Output of a DFT surrogate for real and hypothetical materials (not first-principles results)

an ML model of the study of adsorption in HSE06+D4 (starting from r2SCAN's structures) gives the (001) surface of Fe4NiSiB2 (space group I4/mcm) a ΔE_ads(H2O) at the HSE06-D4 level of -0.68 eV.

ML-RPBE gives the (100) facet of cubic SnMnNi2 (space group Fm-3m) a CH3 adsorption energy (RPBE) of 0.76 eV.

ML-RPBE predicts that the (123) facet of orthorhombic Fe11Gd3 (space group Immm) has an adsorption energy of atomic chlorine at the GGA-RPBE level of -2.08 eV.

ML-RPBE predicts that the (001) facet of orthorhombic Nb7Ni (space group Pmma) has a CH3 adsorption energy (RPBE) of 0.21 eV.

an ML model of the study of adsorption in HSE06+D4 (starting from r2SCAN's structures) predicts that the (111) facet of tetragonal Ga3Pt4TaY2 (space group P-4m2) has an adsorption energy ΔE_O calculated with HSE06+D4 of -2.08 eV.

an ML model of the study of adsorption in HSE06 (starting from r2SCAN's structures) predicts that the (001) surface of YZn11Si (space group C2/m) has a ΔE_N* (HSE06) of -0.13 eV.

ML-r2SCAN predicts that the (001) facet of monoclinic Zr3La2Si4 (space group P2_1/c) has a r2SCAN-calculated oxygen adsorption energy ΔE_O of -3.14 eV.

ML-RPBE gives the (100) facet of monoclinic Sn2Au3Sb2 (space group C2/m) an adsorption energy of atomic hydrogen at the GGA-RPBE level of 0.39 eV.

an ML model of the study of adsorption in HSE06+D4 (starting from r2SCAN's structures) gives the (10-10) facet of hexagonal Hf4AlN3 (space group P6_3/mmc) a ΔE_ads(OH) at the HSE06-D4 level of -2.18 eV.

an ML model of the study of adsorption in HSE06+D4 (starting from r2SCAN's structures) gives the (0001) facet of hexagonal Rh3Pd12IrSr8 (space group P6_3/mmc) an adsorption energy ΔE_C calculated with HSE06+D4 of 2.18 eV.

ML-RPBE predicts that the (10-11) facet of rhombohedral CdHgSe2 (space group R3m) has an adsorption energy of atomic hydrogen at the GGA-RPBE level of 0.86 eV.

ML-BEEF-vdW, on RPBE's structures predicts that the (100) facet of tetragonal BeCd2HgTe4 (space group P-4m2) has a H adsorption energy (BEEF-vdW) of 1.22 eV.

ML-RPBE predicts that the (010) surface of Nd3TaSb2O12 (space group P-1) has an adsorption energy of atomic hydrogen at the GGA-RPBE level of -0.23 eV.

ML-RPBE gives the (10-11) facet of rhombohedral Al3MoMg2 (space group R-3m) a CO adsorption energy (RPBE) of -1.50 eV.

ML-RPBE predicts that the (211) facet of tetragonal TaZr2Si2 (space group P4/mbm) has an adsorption energy of atomic oxygen at the GGA-RPBE level of -2.80 eV.

an ML model of the study of adsorption in HSE06+D4 (starting from r2SCAN's structures) gives the (001) surface of HfAuSi (space group I4/mmm) a ΔE_ads(CO) at the HSE06-D4 level of -0.86 eV.

ML-RPBE gives the (101) surface of Ca2Pt2Sn (space group C2/c) an OH adsorption energy (RPBE) of -1.22 eV.

ML-RPBE gives the (100) facet of orthorhombic V11Ge8 (space group Pnma) an adsorption energy of atomic hydrogen at the GGA-RPBE level of -0.74 eV.

ML-RPBE predicts that the (110) facet of orthorhombic Ni3Mn2Sr (space group Cmmm) has an adsorption energy of atomic nitrogen at the GGA-RPBE level of -0.83 eV.

an ML model of the study of adsorption in HSE06 (starting from r2SCAN's structures) gives the (113) surface of V4Cr3Al (space group P4/mmm) a ΔE_N* (HSE06) of -2.68 eV.

ML-RPBE predicts that the (011) facet of orthorhombic PtCuRh (space group Pnma) has an adsorption energy of atomic nitrogen at the GGA-RPBE level of 0.10 eV.

ML-BEEF-vdW, on RPBE's structures gives the (100) facet of monoclinic Sc2CaSrO5 (space group C2/m) a S adsorption energy (BEEF-vdW) of -0.07 eV.

an ML model of the study of adsorption in HSE06 (starting from r2SCAN+rVV10's structures) gives the (010) facet of monoclinic AlInTe3 (space group Cc) an adsorption energy E_ads of NH3 calculated with the HSE06 hybrid functional of -1.18 eV.

ML-RPBE gives the (0001) facet of rhombohedral CuRh2Ni (space group R-3m) an adsorption energy of atomic hydrogen at the GGA-RPBE level of -0.33 eV.